Estimated by a model fitted to DFT

α-quartz silica (space group P3221), interstitial Cu atom next to a substitutional Zn impurity at the Si site / surrogate HSE (remark: shallow levels aren't counted) / charge-state transition level (0/-) referenced to the VBM: 2.52 eV
tetragonal strontium titanate, interstitial F atom next to a substitutional B impurity at the Ti site / ML-HSE (remark: shallow levels aren't counted) / charge-state transition level (0/2-) referenced to the VBM: 1.05 eV